# Surrogate-model predictions (not simulated directly)

| formula | method | remark | electron barrier [eV] |
|---|---|---|---|
| cubic Nb3Ge(100)/orthorhombic ZnSiN2(010) interface | ML-r2SCAN+rVV10 with HSE06 band edges | this method failed a lab check | 2.17 |
| tetragonal WSi2(101)/orthorhombic MgB7(010) interface | ML-r2SCAN+rVV10 with HSE06 band edges | this method failed a lab check | 1.11 |
| tetragonal Ni3P(101)/cubic K2Se(110) interface | ML-r2SCAN+rVV10 with HSE06 band edges | this method failed a lab check | 0.84 |
| Fm-3m Al(100) on P-3m1 Pr2O2S(0001) | ML-r2SCAN+rVV10 with HSE06 band edges | this method failed a lab check; 4f levels left out | 0.75 |